ML estimates for possibly hypothetical materials.

crystal	space group	case	functional	formation energy of a close antisite pair [eV]
MgAl4	I4/mmm, tetragonal	Al–Mg antisite pair, charge: 0	ML-r2SCAN meta-GGA	0.60
TbMgPd	P-62m, hexagonal	Mg–Tb antisite pair, charge: 0	ML-r2SCAN meta-GGA	0.77
SrMn2O4	I41/a	Mn and Sr on each other's sites, charge: 0	ML-r2SCAN meta-GGA	3.25
LaPd2Sb2	P-3m1, trigonal	Pd–Sb antisite pair, charge: 0	ML-r2SCAN meta-GGA	2.20
LaCe3Y2N6	C2/m, monoclinic	Ce–Y antisite pair, charge: 0	ML-r2SCAN meta-GGA	-0.24
SrRh2SiP	I4mm, tetragonal	Rh–Sr antisite pair, charge: 0	ML-r2SCAN meta-GGA	5.39
cobalt aluminide	Pm-3m, cubic	Al–Co antisite pair, charge: 0	ML-r2SCAN meta-GGA	3.04
B6WO12	R-3, rhombohedral	B–W antisite pair, charge: 0	ML-r2SCAN meta-GGA	3.13
SrPdCl4	I4/mcm	Pd and Sr on each other's sites, charge: 0	ML-r2SCAN meta-GGA	2.40
Zn2SnGeP4	I-4	Ge and Sn on each other's sites, charge: 0	ML-r2SCAN meta-GGA	0.03
Mg5Ag2Sb4	P-42m, tetragonal	Ag–Mg antisite pair, charge: 0	ML-r2SCAN meta-GGA	0.42
Ca2AlO4	I4/mmm, tetragonal	Ca–Al antisite pair, charge: 0	ML-r2SCAN meta-GGA	3.22
D019 titanium trialuminide	-	Al–Ti antisite pair, charge: 0	ML-r2SCAN meta-GGA	1.73
Ruddlesden–Popper bilayer strontium ruthenate	I4/mmm, tetragonal	Ru–Sr antisite pair, charge: 0	ML-r2SCAN meta-GGA	5.48
YZrFe20Si4	Pmmm, orthorhombic	Fe–Y antisite pair, charge: 0	ML-r2SCAN meta-GGA	2.19
RhTa3S6	P6322	Ta and Rh on each other's sites, charge: 0	ML-r2SCAN meta-GGA	1.86
Am2Ti2O7	Fd-3m, cubic	Am–Ti antisite pair, charge: 0	ML-r2SCAN meta-GGA	1.81
Ti3Ta3Sb2	Cmcm, orthorhombic	Ti–Ta antisite pair, charge: 0	ML-r2SCAN meta-GGA	0.01
In4SbP3	P-43m, cubic	Sb–In antisite pair, charge: 0	ML-r²SCAN+rVV10	2.11
Ru2IrBi	Fm-3m	Bi and Ir on each other's sites, charge: 0	ML-r2SCAN meta-GGA	1.22
copper cobalt tin sulfide	I-42m, tetragonal	Sn–Co antisite pair, charge: 0	ML-r2SCAN meta-GGA	1.48
Cs2CoSiO4	I-4, tetragonal	Co–Si antisite pair, charge: 0	ML-r²SCAN+U	2.50
YMg3AsP2	P63mc	As and P on each other's sites, charge: 0	ML-r²SCAN+rVV10	0.02
TaPt2B	Pnma, orthorhombic	Pt–Ta antisite pair, charge: 0	ML-r2SCAN meta-GGA	2.48
Hf2N2S	P-3m1, trigonal	N–S antisite pair, charge: 0	ML-r2SCAN meta-GGA	4.65
Mg2Zn4Cu9O15	P-4c2, tetragonal	O–Zn antisite pair, charge: 0	ML-r2SCAN meta-GGA	6.03
Hf2Fe3Ga4	P-1, triclinic	Fe–Ga antisite pair, charge: 0	ML-r2SCAN meta-GGA	0.68
YAuSnS3	R3	S and Y on each other's sites, charge: 0	ML-r²SCAN+rVV10	4.31
HgCdTe2	R3m, rhombohedral	Cd–Hg antisite pair, charge: 0	ML-r²SCAN+rVV10	0.00
K6Hf12N17	P2/m, monoclinic	K–Hf antisite pair, charge: 0	ML-r2SCAN meta-GGA	3.90
MgFeGeO4	Imma	Fe and Ge on each other's sites, charge: 0	ML-r²SCAN+U	1.36
hafnium nitride	Fm-3m, cubic	N–Hf antisite pair, charge: 0	ML-r2SCAN meta-GGA	12.75